Learned estimates of DFT results for real and hypothetical materials:

Calculations on Mg_Y in tetragonal Y₂Hf₂O₅Se₂ in I4/mmm, #139 with ML-DD-RSH-CAM (remark: further charges may be stable) yield a transition level above valence band (0/-1) of 0.22 eV. Calculations on V_Mg in monoclinic Mg₂Ge₂As₃P in C2, #5 with ML-DFT-HSE06 (remark: further charges may be stable) yield a transition level above valence band (0/-1) of 0.39 eV. With ML-r2SCAN with HSE06 band edges, we obtain for Y vacancy in YAl7P8 in Cm (remark: further charges may be stable) a transition level above valence band (0/-1) of 1.02 eV. Calculations on Cs vacancy in CsTlSnSe3 in C2/m with ML-r2SCAN with HSE06 band edges (remark: further charges may be stable) yield a transition level above valence band (0/-1) of 0.41 eV. Calculations on V_As in orthorhombic LiW₂O₅(AsO₄) in P2₁2₁2₁, #19 with ML-DFT-HSE06 (remark: further charges may be stable) yield a transition level above valence band (0/-1) of 1.77 eV. Calculations on Mg_Al in tetragonal CuHg₂AlSe₄ in I-4, #82 with ML-r2SCAN+rVV10 with HSE06 band edges (remark: further charges may be stable) yield a transition level above valence band (0/-1) of 0.02 eV. With ML-r2SCAN with HSE06 band edges, we obtain for Hg_Te in rhombohedral Mg₁₅Cd₂Hg₃Te₂₀ in R3, #146 (remark: further charges may be stable) a transition level above valence band (0/-1) of 1.97 eV. Calculations on Rb_Si in tetragonal Rb₂HgSiSe₄ in I-42m, #121 with ML-DD-RSH-CAM (remark: further charges may be stable) yield a transition level above valence band (0/-1) of 1.41 eV. Calculations on V_Np in monoclinic NpSiS in P2₁/c, #14 with ML-DFT-HSE06 (remark: further charges may be stable) yield a transition level above valence band (0/-1) of 0.23 eV. With ML-r2SCAN with HSE06 band edges, we obtain for Zr_Hf in triclinic Na₂HfSi₂O₇ in P-1, #2 (remark: further charges may be stable) a transition level above valence band (0/-1) of 6.39 eV. With ML-DFT-HSE06, we obtain for Ni_Na in monoclinic Na₅SrNbP₄ in Cc, #9 (remark: further charges may be stable) a transition level above valence band (0/-1) of 1.68 eV. Calculations on W_Ta in monoclinic SrGaTaO₅ in C2/c, #15 with ML-r2SCAN with HSE06 band edges (remark: further charges may be stable) yield a transition level above valence band (0/-1) of 4.45 eV.